1. CdSe(000-1) with a TiGe2 overlayer: ML-DFT-r2SCAN interface energy 0.50 J/m²
2. GaN(000-1) with an Au3Zn overlayer: ML-DFT-r2SCAN interface energy 1.01 J/m²
3. c-BN(110) with a ScSi overlayer: ML-DFT-r2SCAN interface energy 2.47 J/m²
4. AlGaN2(10-10) with a Pt3Si overlayer: ML-DFT-r2SCAN interface energy 1.21 J/m²
5. GaAs(110) with a Co overlayer: ML-DFT-r2SCAN interface energy 1.92 J/m²
6. InAlP2(001) with a Mo3Si overlayer: ML-DFT-r2SCAN interface energy 1.08 J/m²
7. AlN(0001) with a LaPb3 overlayer: ML-DFT-r2SCAN interface energy 1.30 J/m²
8. BeTe(110) with an Ag overlayer: ML-DFT-r2SCAN interface energy 0.78 J/m²